Estimated by a model fitted to DFT

compound & method & remark & interfacial work of separation [J/m²] \\
\hline
orthorhombic Ca$_2$Si(011)/orthorhombic TlAgTe(100) junction & ML-predicted r2SCAN+rVV10 & - & 1.38 \\
bcc W(110)/antiperovskite Sr$_3$BiN(110) junction & ML-predicted r2SCAN+rVV10 & this method failed a lab check: work of separation & 1.05 \\
rock-salt LaBi(100)/cubic PdCu$_3$(100) junction & ML-predicted r2SCAN+rVV10 & - & 1.96 \\
tetragonal NbPd$_3$(001)/hexagonal Zr$_5$Al$_3$C(10$\bar{1}$0) junction & ML-predicted r2SCAN+rVV10 & - & 4.41 \\
orthorhombic Pt$_2$Ge$_3$(100)/perovskite SrBiO$_3$(10$\bar{1}$) junction & ML-predicted r2SCAN+rVV10 & this method failed a lab check: work of separation & 2.17 \\
hexagonal Hf$_2$S(0001)/hexagonal Nb$_2$AlC(0001) junction & ML-predicted r2SCAN+rVV10 & - & 4.25 \\
trigonal Ta$_2$C(10$\bar{1}$0)/orthorhombic SiSe$_2$(110) junction & ML-predicted r2SCAN+rVV10 & this method failed a lab check: work of separation & 1.87 \\
tetragonal FePd(101)/hexagonal NbSi$_2$(10$\bar{1}$0) junction & ML-predicted r2SCAN+rVV10 & - & 3.66 \\
cubic NbC(100)/tetragonal TaTe$_4$(110) junction & ML-predicted r2SCAN+rVV10 & - & 0.54 \\
P21/m TaS3(10-2) on P-3m1 NiTe2(0001) & ML-predicted r2SCAN+rVV10 & - & 0.23 \\
cubic HfN(100)/rhombohedral SbI$_3$(10$\bar{1}$1) junction & ML-predicted r2SCAN+rVV10 & this method failed a lab check: work of separation & 1.24 \\
I4/mmm SrGa4(101) on Pnnm CuSe2(010) & ML-predicted r2SCAN+rVV10 & - & 1.66 \\